All results below come from a machine-learned surrogate that estimates what the named method would give; none is a calculation or measurement. Some random noise has been added.

The value we adopt for the ML-r2SCAN interfacial dopant segregation energy of interstitial Ta at an interface site in the ScPd2Ga/Si(001) stack (remark: an idealized interface) is -1.8 eV.
In this work, the pairing energy (isolated neutral defects minus neutral pair, positive if bound) for the Ta_i defect in the first coordination shell of the As_N substitutional defect in Si3N4 (P63/m) at the ML-HSE06 level is about 0.4 eV.
Evaluating the interfacial work of separation (both surfaces relaxed, impurity retained by the one that binds it more strongly) for Nb(110) in contact with matlockite-type LaOCl(001) across an interface containing 8.9e14 atoms/cm² of B (remark: this method failed a lab check: a work of adhesion's change between two substrates) with ML-r2SCAN+rVV10 gives 0.45 J/m2.
The best-site segregation energy that ML-r2SCAN assigns to the W_i defect at the buried interface of MoSi2-covered Ge(111) (remark: an idealized interface) is about -3.54 eV.
For a complex of one vacancy and three As on adjoining lattice sites in silicon with interstitial O attached, we find the ML-HSE06 interstitial detachment energy (cost of moving the added interstitial far from the cluster, all species neutral) to be 1.2 eV.
